Values estimated by a neural network for possibly hypothetical materials (not first-principles results)

We ran ML-DFT (r2SCAN) on a neutral Vac_C center in rhombohedral ZnSi2C2 [R3m] (C-rich) and found that its formation energy is 2.24 eV. We ran ML-DFT (r2SCAN) on orthorhombic AsTa2In2Se8 [Imm2] and found that its bulk modulus is 34.9 GPa. When tetragonal CoAs (cobalt arsenide) [P4/nmm] is calculated with ML-r2SCAN+rVV10, the bulk modulus is 77 GPa. When monoclinic SrNiBi4Se6S2 [P2/c] is calculated with ML-hybrid DFT (HSE06), the electronic permittivity is 12.9. We ran ML-r2SCAN+rVV10 with HSE06 band edges on Sb(0001) on LaAlO3(10−10) (rhombohedral perovskite structure) and found that its electron barrier is 2.23 eV. When (NH4)2Ti3(P2O7)2·2H2O [P21/c] is calculated with ML-r2SCAN+U+rVV10, the bulk modulus is 46.0 GPa. When orthorhombic Ir2Ga [Pbam] is calculated with ML-DFT (r2SCAN), the formation energy is -0.25 eV per atom. We ran an ML model of a dielectric-dependent hybrid + SOC on YLuO3/KNb0.5Sb0.5O3 on KNb0.5Sb0.5O3(001) (remark: this method failed a lab check) and found that its hole barrier from the first layer into the second is 0.71 eV. When the junction between InGaAs (In content 37.5%) and In0.6875Al0.3125As0.25Sb0.75 on AlSb(001) is calculated with ML-HSE06 + SOC (remark: this method failed a lab check), the electron barrier from the first layer into the second is 0.80 eV. We ran ML-r2SCAN+rVV10 on non-crystalline Al0.48Sn0.46Ge0.06O1.76 (remark: a learned potential made the glass) and found that its formation energy is -2.36 eV/atom. When triclinic C22H26CuF6N6O2Pt [P-1] is calculated with ML-r2SCAN+rVV10, the formation energy is -0.33 eV per atom. We ran ML-DFT (r2SCAN) on tetragonal BeZnSi2P4 [I-4] and found that its mean lattice thermal conductivity with one isotope of each element at 300 K by the Boltzmann equation in r2SCAN is 43 W/(m K). We ran ML-r2SCAN+rVV10 with HSE06 band edges on a Vac_Tm center in monoclinic Na3Tm2GaSe6 [C2/m] (at the chemical potential limit most favorable to the defect) (remark: further charges may be stable) and found that its formation energy with Fermi level in mid gap is 1.56 eV. We ran ML-r2SCAN+U+rVV10 on trigonal CsTi2Cl7 [P-3m1] (remark: without LO-TO splitting) and found that its highest zone-center phonon frequency is 367 cm⁻¹. When non-crystalline Sn0.38In0.28Al0.24Ga0.1O1.69 is calculated with ML-r2SCAN+rVV10 (remark: a learned potential made the glass), the formation energy is -2.10 eV/atom. When triclinic TaNbKrF12 [P1] is calculated with ML-r2SCAN+rVV10, the shear modulus is 6.7 GPa. When trigonal Sb2GaCrSe3 [P-3m1] is calculated with ML-HSE06+D3, the estimated band gap is 0.07 eV. When cubic Rb2Mg2(SO4)3 [P2_13] is calculated with ML-hybrid DFT (HSE06), the static dielectric constant is 6.48. When hexagonal WN2 (tungsten dinitride) [P-6m2] is calculated with an ML model of an optimally tuned hybrid with spin-orbit coupling, the estimated band gap is 1.35 eV. When the nickel monoaluminide (110)/iridium oxide (100) (rutile type) interface is calculated with ML-r2SCAN+rVV10 (remark: this method failed a lab check), the work of separation is 3.50 J/m². When non-crystalline Ta0.9Zr0.06Al0.04O2.43 is calculated with ML-r2SCAN+rVV10 (remark: a learned potential made the glass), the Young's modulus is 93 GPa. We ran ML-DFT (r2SCAN) on the (01-12) surface of FeInN2 [R-3m] (from the bulk band edges) and found that its ionization potential is 4.66 eV. We ran ML-HSE06 + SOC on the junction between InAsP (P content 56.25%) and In0.1875Al0.8125As0.75Sb0.25 on In0.1875Ga0.8125As0.8125P0.1875(001) (remark: this method failed a lab check) and found that its electron barrier from the first layer into the second is 0.58 eV. When AgCd on an alumina substrate is calculated with ML-DFT (r2SCAN) (remark: a learned potential made the glass; this method failed a lab check), the effective work function is 3.91 eV. When monoclinic ZrTaC2 [Pm] is calculated with ML-DFT (r2SCAN), the mean linear thermal expansion at 300 K is 5.8 ppm/K. When monoclinic Al7BN8 [C2/c] is calculated with ML-hybrid DFT (HSE06), the estimated band gap is 4.82 eV. When monoclinic BaCoTaO5 [C2/c] is calculated with ML-r2SCAN+U, the estimated band gap is 1.55 eV. We ran ML-DFT (r2SCAN) on CuZnGaS3 [I212121] and found that its bulk modulus is 83 GPa. We ran ML-DFT (r2SCAN) on tetragonal Hf7AlTl2Cu2 [I-4m2] and found that its estimated band gap is 0.00 eV. When IrOs on a zirconia substrate is calculated with ML-DFT (r2SCAN) (remark: a learned potential made the glass; this method failed a lab check), the effective work function is 4.63 eV. We ran ML-hybrid DFT (HSE06) on an Al_Sn center in orthorhombic ordered Sn0.5Ge0.5O2 [Cmmm] (remark: further charges may be stable) and found that its transition level above valence band (0/-1) is 0.68 eV. We ran ML-r2SCAN+U on monoclinic Ba3CoO4 [C2/c] and found that its mean electron effective mass is 2.06 electron masses.